ML estimates for possibly hypothetical materials.

[ML-r2SCAN+rVV10] monoclinic Rb2Sn2(AsH3) in P21: cohesive energy per atom with spin-orbit coupling (SOC) = 2.6 eV per atom
[ML-r²SCAN] monoclinic CaPt3Sn2 in C2/m: cohesive energy per atom with spin-orbit coupling (SOC) = 4.6 eV per atom
[ML-r²SCAN] trigonal Ca6IrAu in P-31c: cohesive energy per atom with spin-orbit coupling (SOC) = 3.1 eV per atom
[ML-r²SCAN] tetragonal MgPt5Ca in P4/mmm: cohesive energy per atom with spin-orbit coupling (SOC) = 4.8 eV per atom
[ML-r²SCAN] AgAl2SbO6 in R3: cohesive energy per atom with spin-orbit coupling (SOC) = 5.1 eV per atom
[ML-r²SCAN] orthorhombic Y4Zn5Ga7Au4 in Cmmm: cohesive energy per atom with spin-orbit coupling (SOC) = 3.4 eV per atom
[ML-r²SCAN] tetragonal Nd2PtO4 in I4/mmm: cohesive energy per atom with spin-orbit coupling (SOC) = 6.2 eV per atom
[ML-r²SCAN] triclinic Ta6ZnRu3 in P-1: cohesive energy per atom with spin-orbit coupling (SOC) = 6.8 eV per atom
[ML-r2SCAN+rVV10] Mg3AlSi14Hg3As13 in P21: cohesive energy per atom with spin-orbit coupling (SOC) = 3.6 eV per atom
[ML-r²SCAN] monoclinic Ba6Ir2O in P21/c: cohesive energy per atom with spin-orbit coupling (SOC) = 3.8 eV per atom
[ML-r2SCAN+rVV10] monoclinic Tl3YI6 in C2: cohesive energy per atom with spin-orbit coupling (SOC) = 2.6 eV per atom
[ML-r²SCAN] monoclinic ordered Sn2Te1.5Se1.5 in Cc: cohesive energy per atom with spin-orbit coupling (SOC) = 2.8 eV per atom
[ML-r2SCAN+rVV10] trigonal PInS2 in P3m1: cohesive energy per atom with spin-orbit coupling (SOC) = 3.4 eV per atom
[ML-r²SCAN] tetragonal Cu9Sn2Ge in P4/mmm: cohesive energy per atom with spin-orbit coupling (SOC) = 3.7 eV per atom
[ML-r²SCAN] cubic YHg in Pm-3m: cohesive energy per atom with spin-orbit coupling (SOC) = 3.0 eV per atom
[ML-r2SCAN+rVV10] rhombohedral KRb2InBr6 in R-3: cohesive energy per atom with spin-orbit coupling (SOC) = 2.9 eV per atom
[ML-r2SCAN+rVV10] monoclinic Cs2RbTl3I6 in C2/m: cohesive energy per atom with spin-orbit coupling (SOC) = 2.4 eV per atom
[ML-r²SCAN] orthorhombic La2NiAuAl4 in Amm2: cohesive energy per atom with spin-orbit coupling (SOC) = 4.4 eV per atom
[ML-r²SCAN] cubic Sr2Pt3O9 in I23: cohesive energy per atom with spin-orbit coupling (SOC) = 4.6 eV per atom
[ML-r2SCAN+rVV10] FeNbTe5 in P21/m: cohesive energy per atom with spin-orbit coupling (SOC) = 3.5 eV per atom
[ML-r²SCAN] tetragonal Bi25O35(PO4) in I-4m2: cohesive energy per atom with spin-orbit coupling (SOC) = 3.6 eV per atom
[ML-r²SCAN] PrOs2Si2 in I4/mmm: cohesive energy per atom with spin-orbit coupling (SOC) = 6.4 eV per atom
[ML-r²SCAN] hexagonal Ca3RhIn3Os2 in P-62m: cohesive energy per atom with spin-orbit coupling (SOC) = 3.9 eV per atom
[ML-r²SCAN] Pt5GaSb in P4/mmm: cohesive energy per atom with spin-orbit coupling (SOC) = 4.8 eV per atom